A fitted model's guesses for known or invented materials (not first-principles results)

Ta7Sn8MoW8O56 in No. 146
functional: ML-r2SCAN
modulus of rigidity: 51 GPa

cubic V3Sn (100)/cubic GaAs (110) interface
functional: ML-r2SCAN+rVV10
remark: this method failed a lab check
interfacial work of separation: 2.30 J/m^2